Machine-learning estimates, not calculations

When Fm-3m Co(100) on Pnma SrHfO3(010) is calculated with surrogate r2SCAN+rVV10 (remark: this method failed a lab check: work of separation), the work of separation is 1.4 J/m².
We ran surrogate r2SCAN+rVV10 on BaGeF6 (11-20) covered by hexagonal MoTe2 (0001) and found that its work of separation is 0.2 J/m².
We ran surrogate r2SCAN+rVV10 on Au (100) covered by MoC (10-11) and found that its work of separation is 2.9 J/m².
When Ti5Se4 (100) covered by Ta2Se (001) is calculated with surrogate r2SCAN+rVV10, the work of separation is 0.5 J/m².
We ran surrogate r2SCAN+rVV10 on AlP (110) covered by Ba3SnO (110) (remark: this method failed a lab check: work of separation) and found that its work of separation is 0.9 J/m².
When TaC (110) (rock salt type) covered by Nb (110) is calculated with surrogate r2SCAN+rVV10 (remark: this method has passed no lab check, and failed one on pairs that react), the work of separation is 5.3 J/m².
When Sn (101) covered by Nb (100) is calculated with surrogate r2SCAN+rVV10, the work of separation is 3.2 J/m².
We ran surrogate r2SCAN+rVV10 on LaInO3 (110) covered by Ag2SO4 (001) and found that its work of separation is 1 J/m².
We ran surrogate r2SCAN+rVV10 on Pm-3m Ni3Ge(110) on P63mc InN(11-20) (remark: this method failed a lab check: work of separation) and found that its work of separation is 2.9 J/m².
We ran surrogate r2SCAN+rVV10 on cubic ZrO2 (110) covered by TbHg (100) (remark: this method failed a lab check: work of separation) and found that its work of separation is 2.1 J/m².
We ran surrogate r2SCAN+rVV10 on CsCuO (110) covered by Mg2GeO4 (111) and found that its work of separation is 0.8 J/m².
We ran surrogate r2SCAN+rVV10 on MgAg (110) covered by LaRh (010) and found that its work of separation is 1.5 J/m².
When V2AlC (0001) covered by Zr5Te4 (110) is calculated with surrogate r2SCAN+rVV10, the work of separation is 2.5 J/m².
We ran surrogate r2SCAN+rVV10 on Cmcm ZrSi(010) on Cmcm MgTi2O5(001) (remark: this method failed a lab check: work of separation) and found that its work of separation is 0.9 J/m².
When Fm-3m Au(100) on R-3m KDyS2(0001) is calculated with surrogate r2SCAN+rVV10 (remark: this method failed a lab check: work of separation), the work of separation is 0.4 J/m².
We ran surrogate r2SCAN+rVV10 on Fe(110) on Ta2O5(111) (B-type pentoxide structure) (remark: this method failed a lab check: a work of adhesion's change between two substrates) and found that its work of separation is 1.5 J/m².
We ran surrogate r2SCAN+rVV10 on SrZn2P2 (10-11) covered by bcc W (110) (remark: this method failed a lab check: work of separation) and found that its work of separation is 2 J/m².
We ran surrogate r2SCAN+rVV10 on Pm-3m FeRh(111) on Fm-3m TaN(100) and found that its work of separation is 2.8 J/m².
When Na(110) on HfN(001) (rock salt structure) is calculated with surrogate r2SCAN+rVV10 (remark: this method has passed no lab check, and failed one on pairs that react), the work of separation is 0.8 J/m².
We ran surrogate r2SCAN+rVV10 on MnTe (10-10) covered by Pd (100) (remark: this method failed a lab check: work of separation) and found that its work of separation is 2.1 J/m².
When NbIr3 (110) covered by CuAu3 (110) is calculated with surrogate r2SCAN+rVV10, the work of separation is 4.6 J/m².
We ran surrogate r2SCAN+rVV10 on Lu2WO6 (101) covered by YAg (110) (remark: this method failed a lab check: work of separation) and found that its work of separation is 2 J/m².
We ran surrogate r2SCAN+rVV10 on WSi2 (001) covered by TaAs (001) and found that its work of separation is 4.6 J/m².
We ran surrogate r2SCAN+rVV10 on RbAgO (101) covered by Hf2S (0001) (remark: this method failed a lab check: work of separation) and found that its work of separation is 0.6 J/m².